These calculated values have been blurred a little, so none is exact

With approximate DFT-HSE06, we obtain for an oxygen self-interstitial next to an oxygen self-interstitial in alpha-Al2O3 (R-3c, #167) (remark: O_i–O_i(-4) may not be converged) an E_b (energy cost of separating the pair) for (O_i–O_i)′′′′ from O_i′′ + O_i′′ of -0.21 eV.

Calculations on a nitrogen-on-oxygen substitution next to an oxygen-site vacancy in C-type Y2O3 with approximate DFT-HSE06 yield an E_b (energy cost of separating the pair) for (N_O–V_O)•••• from N_O•• + V_O•• of -0.49 eV.

Calculations on P on Si's site next to a vacancy of Hf in HfSiO4 (I41/amd) with approximate DFT-HSE06 (remark: the host may rearrange around P_Si–v_Hf(+2); P_Si–v_Hf can rearrange into a lower defect; the host may rearrange around v_Hf(+1)) yield an E_b (energy cost of separating the pair) for (P_Si–V_Hf)•• from P_Si• + V_Hf• of 0.86 eV.

Calculations on an indium-on-tin substitution next to a zinc-on-tin substitution in tetragonal rutile SnO2 with approximate DFT-HSE06 (remark: the host may rearrange around In_Sn–Zn_Sn(0)) yield an E_b (energy cost of separating the pair) for (In_Sn–Zn_Sn)× from In_Sn× + Zn_Sn× of 1.61 eV.

Calculations on a tungsten-on-hafnium substitution in HfZrO4 (Pc, #7) (ordered alloy phase) with approximate DFT-HSE06 (remark: some electrons of W_Hf(-4) may be the host's own; some electrons of W_Hf(-6) may be the host's own; W_Hf(-6) may not be converged; the host may rearrange around W_Hf(-6)) yield a (4-/6-) defect level below the bottom of the conduction band of -0.48 eV.

With approximate DFT-HSE06, we obtain for an aluminum-on-germanium substitution next to a silicon-on-germanium substitution in rutile GeO2 an E_b (energy cost of separating the pair) for (Al_Ge–Si_Ge)× from Al_Ge× + Si_Ge× of 0.16 eV.

Calculations on an oxygen self-interstitial next to an oxygen self-interstitial in HfO2 (Pca21, #29) with approximate DFT-HSE06 yield an E_b (energy cost of separating the pair) for (O_i–O_i)′′ from O_i′′ + O_i× of -0.22 eV.

Calculations on a carbon-on-arsenic substitution next to a copper-on-gallium substitution in cubic GaAs with approximate DFT-HSE06 (remark: C_As–Cu_Ga(0) may not be converged) yield an E_b (energy cost of separating the pair) for neutral pair from neutral constituents of -0.29 eV.

With approximate DFT-HSE06, we obtain for a carbon-on-sulfur substitution next to a selenium-on-sulfur substitution in 2H-MoS2 (P63/mmc, #194) (remark: C_S–Se_S(-1) has its parts in two layers) a (0/-) defect level above the top of the valence band of 0.52 eV.

Calculations on a zinc-on-copper substitution next to an oxygen-site vacancy in cuprite (Cu2O) with approximate DFT-HSE06 yield an E_b (energy cost of separating the pair) for neutral pair from neutral constituents of 0.69 eV.

Calculations on O on N's site next to interstitial O in beta-Si3N4 (P63/m) with approximate DFT-HSE06 (remark: the host may rearrange around O_N(-1); the host may rearrange around O_i(-2)) yield an E_b (energy cost of separating the pair) for (O_N–O_i)′′′ from O_N′ + O_i′′ of 0.29 eV.

Calculations on Be on Al's site next to Sc on Al's site in wurtzite AlN (P63mc) with approximate DFT-HSE06 yield an E_b (energy cost of separating the pair) for neutral pair from neutral constituents of 0.36 eV.

With approximate DFT-r2SCAN, we obtain for migration of the chlorine interstitial in InGaAs2 (P-4m2, #115) (ordered zinc-blende, 1- charge state) (remark: The lowest form's or the saddle's largest moves, in the smaller cell and then in HSE06, add up to over 0.8 Å, so HSE06's value is less sure) a migration barrier within the (0 0 1) plane of 0.11 eV.

With approximate DFT-HSE06, we obtain for a zirconium-on-silicon substitution next to an interstitial copper atom in low quartz (SiO2) an E_b (energy cost of separating the pair) for neutral pair from neutral constituents of 0.5 eV.

Calculations on a bismuth substitutional next to an interstitial fluorine atom in diamond-cubic Ge (Fd-3m, #227) with approximate DFT-HSE06 yield an E_b (energy cost of separating the pair) for neutral pair from neutral constituents of 0.94 eV.

Calculations on migration of the hydrogen interstitial in ZrO2 (P42/nmc, #137) (tetragonal, 1+ charge state) with approximate DFT-HSE06 yield a three-dimensional migration energy of 0.1 eV.

Calculations on Fe migration by the interstitial mechanism in TiO2 (I41/amd) (anatase, charge +3, unpaired electrons: 5) with approximate DFT-r2SCAN yield a three-dimensional migration energy of 0.84 eV.

With approximate DFT-HSE06, we obtain for a magnesium-on-gallium substitution next to a nitrogen-on-oxygen substitution in β-Ga2O3 (C2/m, #12) a (0/-) defect level above the top of the valence band of 2.43 eV.

With approximate DFT-HSE06, we obtain for a silicon-on-lanthanum substitution next to an oxygen self-interstitial in hexagonal La2O3 (remark: the host may rearrange around Si_La–O_i(-3)) a (-/3-) defect level above the top of the valence band of 5.07 eV.

Calculations on a cadmium-on-gallium substitution next to a tin-on-gallium substitution in α-GaN with approximate DFT-HSE06 yield an E_b (energy cost of separating the pair) for E_F at the CBM of 0.26 eV.

With approximate DFT-HSE06, we obtain for a tin-on-indium substitution next to an interstitial fluorine atom in InGaZnO4 (P2/m, #10) (ordered alloy phase) (remark: Sn_In–F_i(0) is lower with its parts further apart; Sn_In–F_i can rearrange into a lower defect; F_i can rearrange into a lower defect) an E_b (energy cost of separating the pair) for neutral pair from neutral constituents of 1.64 eV.

Calculations on a boron-on-silicon substitution next to a phosphorus-on-germanium substitution in zinc blende SiGe (ordered alloy phase) with approximate DFT-HSE06 (remark: B_Si–P_Ge(0) can rearrange into a lower defect; B_Si(-1) can rearrange into a lower defect) yield an E_b (energy cost of separating the pair) for (B_Si–P_Ge)× from B_Si′ + P_Ge• of 0.39 eV.

Calculations on a gold substitutional next to an interstitial oxygen atom in diamond cubic Si (Fd-3m, #227) with approximate DFT-HSE06 yield an E_b (energy cost of separating the pair) for (Au_Si–O_i)• from Au_Si• + O_i× of 0.58 eV.

With approximate DFT-HSE06, we obtain for an yttrium-on-calcium substitution next to an yttrium-on-calcium substitution in α-CaF2 an E_b (energy cost of separating the pair) for Fermi level at the host's own trapped hole's level of -0.29 eV.

Calculations on vacancy-mediated platinum diffusion on the cobalt sublattice in CoSi2 (Fm-3m, #225) (fluorite-type) with approximate DFT-r2SCAN yield a three-dimensional migration energy of 3.06 eV.

With approximate DFT-HSE06, we obtain for a vacancy of C next to a vacancy of Si in 4H-SiC (P63mc) (remark: v_Si can rearrange into a lower defect) an E_b (energy cost of separating the pair) for E_F at the VBM of 2.07 eV.

Calculations on a vacancy in diamond (C) with approximate DFT-HSE06 yield a (-/2-) defect level above the top of the valence band of 4.97 eV.

With approximate DFT-HSE06, we obtain for a zinc divacancy in sphalerite (ZnS) (remark: v_Zn–v_Zn can rearrange into a lower defect) a (2-/3-) defect level above the top of the valence band of 2.21 eV.

With approximate DFT-HSE06, we obtain for P on Si's site next to a vacancy of Zr in ZrSiO4 (I41/amd) (remark: P_Si–v_Zr can rearrange into a lower defect) a (-/3-) defect level above the top of the valence band of 1.87 eV.

Calculations on vacancy-mediated nickel diffusion on the magnesium sublattice in MgO (Fm-3m, #225) (rock-salt, 2- charge state, unpaired electrons: 2) with approximate DFT-HSE06 yield a three-dimensional migration energy of 2.19 eV.